Surrogate-model predictions (not simulated directly):

When a neutral Ni vacancy in Ca4Si3NiAu6 in I4/mmm (Ni-rich) is calculated with ML-r2SCAN, the E_f is 0.76 eV.

We ran ML-r2SCAN on lanthanum bismuth telluride (La2BiTe) in #166 and found that its ΔE_f is -1.60 eV/atom.

We ran ML-r2SCAN on titanium osmium silicide (TiOsSi2) in #225 and found that its incompressibility is 210 GPa.

When a neutral vacant chromium site in silver aluminum chromium telluride (AgAlCr4Te8) in #216 (under chromium-rich conditions) is calculated with ML-r²SCAN+rVV10, the E_f is 2.32 eV.